Estimated by a model fitted to DFT

{"compound": "P6/mmm LaCu2(10-11) on P63/mmc Ta4AlC3(0001)", "method": "ML-predicted r²SCAN+rVV10", "W_sep [J m-2]": 3.08}
{"compound": "rhombohedral PtCoO2(01-12) on a cubic NiO(100) substrate", "method": "ML-predicted r²SCAN+rVV10", "remark": "this method failed a lab check: work of separation", "W_sep [J m-2]": 1.99}
{"compound": "hexagonal NbSi2(10-11) on a hexagonal TaGe2(10-11) substrate", "method": "ML-predicted r²SCAN+rVV10", "W_sep [J m-2]": 4.35}
{"compound": "Fm-3m TaC(100) on P63/mmc Er(0001)", "method": "ML-predicted r²SCAN+rVV10", "W_sep [J m-2]": 2.99}
{"compound": "Zn(0001) on Al2O3(11−20) (corundum structure)", "method": "ML-predicted r²SCAN+rVV10", "remark": "this method failed a lab check: a work of adhesion's change between two substrates", "W_sep [J m-2]": 0.67}
{"compound": "Ti(0001) deposited on CrB-type TaB(111)", "method": "ML-predicted r²SCAN+rVV10", "remark": "this method has passed no lab check, and failed one on pairs that react", "W_sep [J m-2]": 5.2}
{"compound": "tetragonal LaSF(001) on a tetragonal Ba4Sb2O(001) substrate", "method": "ML-predicted r²SCAN+rVV10", "W_sep [J m-2]": 0.4}
{"compound": "tetragonal CuAl2(101) on a hexagonal V2GaC(0001) substrate", "method": "ML-predicted r²SCAN+rVV10", "W_sep [J m-2]": 4.03}
{"compound": "cubic KMgF3(100) on a cubic Li3NbO4(100) substrate", "method": "ML-predicted r²SCAN+rVV10", "W_sep [J m-2]": 0.57}
{"compound": "cubic CoCr2O4(100) on a cubic KMgF3(100) substrate", "method": "ML-predicted r²SCAN+rVV10", "W_sep [J m-2]": 1.15}
{"compound": "Fm-3m Al(111) on Im-3m Na(100)", "method": "ML-predicted r²SCAN+rVV10", "W_sep [J m-2]": 0.81}
{"compound": "I4/m Ti4O5(100) on Immm K2PtS2(011)", "method": "ML-predicted r²SCAN+rVV10", "remark": "this method failed a lab check: work of separation", "W_sep [J m-2]": 0.72}
{"compound": "tetragonal YB4(100) on a monoclinic Ni3Sn4(100) substrate", "method": "ML-predicted r²SCAN+rVV10", "W_sep [J m-2]": 2.61}
{"compound": "cubic K2SiF6(111) on a hexagonal MoS2(0001) substrate", "method": "ML-predicted r²SCAN+rVV10", "W_sep [J m-2]": 0.22}
{"compound": "Ti(0001) deposited on antifluorite-type Na2O(111)", "method": "ML-predicted r²SCAN+rVV10", "remark": "this method failed a lab check: a work of adhesion's change between two substrates", "W_sep [J m-2]": 1}
{"compound": "tetragonal Cu2HgSiTe4(001) on a cubic KCl(100) substrate", "method": "ML-predicted r²SCAN+rVV10", "W_sep [J m-2]": 0.27}
{"compound": "tetragonal Mo2B(001) on a cubic LaN(100) substrate", "method": "ML-predicted r²SCAN+rVV10", "remark": "this method failed a lab check: work of separation", "W_sep [J m-2]": 3.68}
{"compound": "cubic LaPt2(110) on an orthorhombic TlF(100) substrate", "method": "ML-predicted r²SCAN+rVV10", "remark": "this method failed a lab check: work of separation", "W_sep [J m-2]": 1.13}
{"compound": "cubic ErMg(110) on a cubic NbRh3(111) substrate", "method": "ML-predicted r²SCAN+rVV10", "W_sep [J m-2]": 3.74}
{"compound": "I4/mmm Ba2ZrO4(001) on R-3m KSmS2(10-14)", "method": "ML-predicted r²SCAN+rVV10", "W_sep [J m-2]": 1.01}
{"compound": "Fm-3m Fe3Al(110) on P6/mmm BaAg5(0001)", "method": "ML-predicted r²SCAN+rVV10", "W_sep [J m-2]": 2.35}
{"compound": "hexagonal Pt2Si3(0001) on a monoclinic NbSe3(10-1) substrate", "method": "ML-predicted r²SCAN+rVV10", "W_sep [J m-2]": 0.72}
{"compound": "tetragonal Gd2BiO2(101) on a cubic Fe4N(100) substrate", "method": "ML-predicted r²SCAN+rVV10", "W_sep [J m-2]": 2.37}
{"compound": "I-42d MgSiAs2(110) on Cmc21 Bi2GeO5(110)", "method": "ML-predicted r²SCAN+rVV10", "W_sep [J m-2]": 1.7}